Learned estimates of DFT results for known or invented materials (not first-principles results):

Ni2Sb3MoS3 [F-43m]; ML-HSE06; estimated VBM–CBM gap 0.00 eV
orthorhombic Cs2 F4 Se1 Si1 [Cmcm, orthorhombic]; ML-G0W0 with spin-orbit coupling; estimated VBM–CBM gap 6.65 eV